Learned estimates of DFT results for real and hypothetical materials (not first-principles results):

ML-DFT-r2SCAN run on SrSi4O9 [P321] (remark: without LO-TO splitting) finished: top optical phonon = 1130 cm-1